* TiNBr homobilayer (parent space group 59): ML-r2SCAN+rVV10 (remark: this method failed a lab check) work of separation 0.25 J/m²
* melt-quenched amorphous Al₂O₃-SiO₂-B₂O₃ (27.3 mol% Al₂O₃ and 24.2 mol% B₂O₃, balance SiO₂): ML-r2SCAN+rVV10 (remark: a learned potential made the glass) Young's modulus 65 GPa
* PbV₂O₂(P₂O₇)₂ in P2₁/c, no. 14: ML-r2SCAN+U bulk modulus 56 GPa
* monolayer SnO on Ti3C2Cl2: ML-r2SCAN+rVV10 with HSE06 band edges (remark: this method failed a lab check) electron barrier 2.5 eV
* Zn₃FeInO₆ in R3m, no. 160: ML-r2SCAN+U formation energy -1.8 eV per atom
* Sb2S3 in C2/m, (201) surface, from the bulk band edges: ML-HSE ionization energy 5.8 eV
* NdPdTl in P-62m: ML-r2SCAN, quasi-harmonic to first order mean linear thermal expansion at 300 K by r2SCAN 15 10⁻⁶/K
* B₂S₂O₉ homobilayer: ML-r2SCAN+rVV10 (remark: this method failed a lab check) work of separation 0.24 J/m²
* Sc₄BiTe₃ (101̄0) surface in P6₃/mmc, no. 194: ML-r²SCAN surface energy 0.7 J/m²
* Ti3Pt on BP(001): ML-r²SCAN interface energy 0.7 J/m²
* KUI6 in C2/m: ML-r2SCAN+rVV10 electron effective mass 5 electron masses
* melt-quenched amorphous Si₀.₆₈La₀.₂₆Al₀.₀₆OxNy (N/(N+O) = 0.19): ML-r²SCAN (remark: a learned potential made the glass) static dielectric constant 10
* Ta₂Se/PdSe₂ monolayer contact: ML-r2SCAN+rVV10 with HSE06 band edges (remark: this method failed a lab check) electron barrier 0.6 eV
* Zn₀.₃₇₅Cd₀.₆₂₅Se/In₀.₆₂₅Al₀.₁₈₇₅Ga₀.₁₈₇₅As₀.₁₈₇₅P₀.₈₁₂₅ heterostructure, pseudomorphic on InP(001): ML-HSE06 + SOC (remark: this method failed a lab check) hole barrier from the first layer into the second -0.4 eV
* In0.75Ga0.25As/Si on In0.232Ga0.768As(110): ML-HSE06 + SOC (remark: this method failed a lab check) electron barrier from the first layer into the second 0.1 eV
* Mo₂B/InGaAs₂(001) contact: ML-r²SCAN interface energy 1.5 J/m²